Estimates, from a fitted model

Columns: ML-estimated formation enthalpy [eV/atom]; ML-estimated bulk modulus B [GPa]; ML-estimated rigidity [GPa]
Co-V compound Co2V, -0.14, 214, 90
Ta5Ge3C3, -0.49, 221, 100
Zn3AsF9, -2.4, 54, 24
GdF2, -3.8, 82, 35
Hf-Mo compound Hf0.8Mo0.2, -0.10, 115, 49
lithium niobium oxide LiNb5O13, -2.8, 131, 57
chromium copper chloride CrCuCl5, -1.1, 18.9, 12
Fe-Pt compound Fe7Pt, -0.06, 163, 72
Tm-Bi compound Tm5Bi3, -0.8, 64, 33
samarium cobalt silicide SmCo2Si2, -0.74, 130, 90
calcium silver fluoride CaAg3F5, -2.1, 65, 15
AlP3N3F9, -2.4, 19.3, 13
KGdHgAsP, -0.9, 43.9, 26
RbInGaP2HO9, -2.3, 63, 38
Ti-Zr compound Ti0.98Zr0.02, -0.03, 104, 46
HoNO3, -2.0, 81, 32
potassium cobalt sulfide K2CoS2, -1.1, 26.6, 12
lithium zinc oxide Li4ZnO3, -2.0, 82, 56
ytterbium molybdenum arsenide Yb3MoAs5, -1.0, 83, 39
ruthenium oxide Ru3O, -0.26, 263, 90
zirconium gadolinium selenide Zr0.85Gd0.15Se0.9, -1.5, 97, 52
Ba2PHO5, -2.9, 65, 29
copper germanide CuGe4, 0.04, 84, 40
Nd2Ge2S7, -1.4, 48.9, 23
Sc-Fe compound ScFe5, -0.12, 131, 67
FeSe1.3S0.03, -0.36, 31.4, 17
iron germanide FeGe3, -0.04, 114, 63
sodium hexafluorohafnate(IV), -3.7, 43.9, 25
Co-Mo compound Co2Mo (P21/m), -0.04, 244, 110
cerium silver fluoride CeAgF4, -3.4, 80, 27
ScBr3, -2.0, 15.5, 10
DyErSI3Br, -1.8, 20.8, 11